Machine-learning estimates, not calculations

Q: What does ML-estimated HSE06 give for lithium in place of one gallium atom paired with molybdenum at a gallium site in β-Ga2O3?
A: The energy lowering upon pairing, Li_Ga(-2) + Mo_Ga(+2) → Li_Ga–Mo_Ga(0) is 1.9 eV.

Q: What does ML-predicted HSE06 give for one Ag atom in place of a host Si atom immediately neighbouring Cu at an interstitial site in diamond cubic Si (space group Fd-3m)?
A: The binding energy associated with Ag_Si(-1) + Cu_i(0) → Ag_Si–Cu_i(-1) is 1.27 eV.